Approximate values: calculated results with some random noise added.

Turning to Ga in place of Ge or Si at the interface of Si0.5Ge0.5 on Ge(001) (1.55×10¹⁴ per cm²) (remark: the alloy is an ordered stand-in), the approximate HSE06 energy change on moving the impurity from the main interface site to the Si site in the bulk of Si0.5Ge0.5 amounts to about 0.26 eV.
For the substitutional impurity energy in the first atomic plane of germanium, referenced to the principal interfacial site of S in place of Ge at the interface of GaAs on Ge(110) (1.46×10¹⁴ per cm²) (remark: another sort of site lies lower), approximate r²SCAN yields 0.01 eV.
If approximate r²SCAN is used for Be in place of Ge at the interface of GaAs on Ge(110) (1.46×10¹⁴ per cm²), the resulting impurity energy with respect to the principal interfacial site for Ge-site substitution in the fourth atomic plane of germanium is 0.1 eV.
Checked the approximate r²SCAN relative energy E_rel at the silicon site in the 1st atomic plane of Si0.5Ge0.5 (main interface site taken as zero) for Si0.5Ge0.5 on Ge(001) with a substitutional Zn impurity (Ge or Si site) at the interface (1.55·10¹⁴ at./cm²) (remark: the alloy is an ordered stand-in) and got about 0.17 eV.
We consider F as an interstitial at the interface of In0.5Al0.5As on InP(001) (1.43×10¹⁴ per cm²), for which the approximate HSE06 energy at an interstitial site in the interface with respect to the main interfacial site is 0.04 eV.
Approximate r²SCAN predicts the ΔE (interstitial in Si0.75Ge0.25 interior minus main interface site) for F as an interstitial at the interface of Si0.75Ge0.25 on Si(001) (1.69×10¹⁴ per cm²) (remark: the alloy is an ordered stand-in) to be about 0.0 eV.
The predicted total energy with the impurity replacing Ga in the fourth atomic layer of GaSb minus that with it at the main interface site for the InAs/GaSb(001) heterojunction with an interfacial Al_Ga defect (1.33·10¹⁴ at./cm²), using approximate r²SCAN, is about 0.01 eV.
The predicted relative energy E_rel at the antimony site in the 1st atomic plane of GaSb (main interface site taken as zero) for the InAs/GaSb(001) heterojunction with an interfacial P_Sb defect (1.33·10¹⁴ at./cm²), using approximate r²SCAN, is about -0.02 eV.
At the approximate r²SCAN level, the energy difference ΔE (As site in the 2nd GaAs atomic plane minus main interfacial site) for the Al0.25Ga0.75As/GaAs(001) heterojunction with an interfacial Se_As defect (1.56·10¹⁴ at./cm²) is about 0.03 eV.
According to approximate r²SCAN, the relative energy (substituting for Si in atomic layer 3 of Si0.75Ge0.25, vs. main interface site) for Sb in place of Ge or Si at the interface of Si on Si0.75Ge0.25(001) (1.66×10¹⁴ per cm²) (remark: the alloy is an ordered stand-in) equals about 0.0 eV.
When Al_Ge or Al_Si at the Ge/Si0.25Ge0.75(001) heterointerface (1.59·10¹⁴ at./cm²) (remark: the alloy is an ordered stand-in) is treated with approximate r²SCAN, the energy difference ΔE (Ge site in the 2nd Si0.25Ge0.75 atomic plane minus main interfacial site) is 0.15 eV.
The predicted relative energy (substituting for In in atomic layer 3 of InP, vs. main interface site) for Mn substituting for Al or In at the In0.5Al0.5As/InP(001) interface (1.43·10¹⁴ at./cm²), using approximate r²SCAN, is -0.01 eV.
